Estimates, from a fitted model

Columns: ML-estimated fusion temperature [K]; ML-estimated enthalpy of formation [eV/atom]; ML-estimated heat conductivity [W m⁻¹ K⁻¹]; ML-estimated volume per atom [Å³]
La$_5$Gd$_3$O$_{12}$ (lanthanum gadolinium oxide) = 2460, -3.8, 2.27, 16.33
Cl19Gd3Ho2KNa3 = 896, -2.5, 1.07, 26.1
Ta$_{0.0744}$Ni$_{0.8556}$S (tantalum nickel sulfide) = 1360, -0.57, 5.9, 15.08
SmRb₃Cl₆ = 1065, -2.4, 0.82, 35.6
Hf-Mg-Co compound HfMgCo$_2$ = 1602, -0.27, 39.8, 14.67
NaNiClO = 1226, -1.6, 4.60, 15.53
Sr3NiO4 = 2097, -2.6, 3.11, 15.08
ZrNi2Cd = 1469, -0.34, 22.4, 15.36
Sr-Ni compound Sr$_2$Ni = 834, -0.05, 10.7, 37.0
Gd$_3$BO$_6$ = 2237, -3.6, 2.65, 13.13
monoclinic Tb$_2$W$_3$O$_{12}$ (terbium tungsten oxide) [C2/c] = 1538, -2.8, 2.41, 13.48
K3LaCl6 = 939, -2.4, 1.04, 32.2
PdSe2O2F6 = 467, -1.5, 1.37, 15.24
cubic NaTe (sodium telluride) [Pm$\bar{3}$m] = 820, -0.8, 1.21, 31.8
H$_3$Bi = 322, 0.28, 4.12, 16.32
CuIn$_2$SiSe$_6$ = 1153, -0.57, 1.16, 25.2
cesium hexabromobismuthate(III) (Cs$_3$BiBr$_6$) = 865, -1.5, 0.291, 42.3
Mn$_2$RuO$_4$ (manganese ruthenium oxide) = 1598, -1.7, 4.13, 11.39
HF$_3$ = 123, -0.57, 1.91, 12.27
V$_3$Mg$_2$S$_2$ (vanadium magnesium sulfide) = 1724, -0.8, 5.1, 15.48
Al7Cr3GaRbS17 = 1404, -1.2, 1.46, 20.4
MnAsPt = 1189, -0.46, 7.6, 16.59
RbCd2 = 570, -0.12, 11.0, 33.3
BeCu2SnSe4 = 1201, -0.49, 3.30, 21.4